Task: estimate the ML-r2SCAN result for a (110)-oriented surface of Sc7Hf3C2 in Cmmm.
Answer: workfunction 3.3 eV